Surrogate-model predictions

trigonal germanium dioxide (10-10) on top of tetragonal zirconia(001) by estimated r2SCAN+rVV10 -> ideal work of separation 2.13 J/m2
tungsten carbide (10-10) on top of titanium aluminide (110) by estimated r2SCAN+rVV10 -> ideal work of separation 5.05 J/m2
Rb₂P₃(111) on top of hexagonal cadmium sulfide (10-10) by estimated r2SCAN+rVV10 -> ideal work of separation 0.58 J/m2
lanthanum(111)/Y-terminated yttrium diboride (11−21) (aluminium diboride structure) by estimated r2SCAN+rVV10 (remark: this method has passed no lab check, and failed one on pairs that react) -> ideal work of separation 1.83 J/m2
bcc tungsten(110) on top of silicon carbide (100) [F-43m] by estimated r2SCAN+rVV10 (remark: this method failed a lab check: work of separation) -> ideal work of separation 5.99 J/m2
ScNi₂(111) on top of Sb₂Te(0001) by estimated r2SCAN+rVV10 -> ideal work of separation 2.12 J/m2
beryllium(0001) on top of PrMg(100) by estimated r2SCAN+rVV10 -> ideal work of separation 2.34 J/m2
hexagonal cobalt(0001) on top of PaAs₂(001) by estimated r2SCAN+rVV10 -> ideal work of separation 2.78 J/m2